{"compound": "Ca4TiSn3F24", "space_group": "P-1", "method": "ML-r2SCAN", "remark": "without LO-TO splitting", "maximum zone-center phonon frequency (no LO-TO splitting) [cm-1]": 649}
{"compound": "triclinic Al2MgTeS6", "space_group": "P-1, #2", "system": "neutral missing Mg atom (V_Mg), Mg-rich regime", "method": "ML-r2SCAN", "defect formation enthalpy ΔH_f [eV]": 5.14}
{"compound": "orthorhombic IrMo8Re4Mg3C8", "space_group": "Pmm2, #25", "method": "ML-r2SCAN", "incompressibility [GPa]": 274}
{"compound": "tetragonal AlZn2AgO4", "space_group": "I-42m, #121", "system": "Ag on the Zn site (Ag_Zn)", "method": "ML-r2SCAN with HSE06 band edges", "remark": "further charges may be stable", "transition level ε(0/−) measured from the VBM [eV]": 1.51}